ML estimates for known or invented materials (not simulated directly).

amorphous Ti56Mg44 oxide
functional: ML-HSE06
remark: a learned potential made the glass
estimated gap with tail states: 4.2 eV

PtTe2 monolayer/Nb2CS2
functional: ML-r²SCAN+rVV10
unrelaxed work of separation: 0.4 J/m²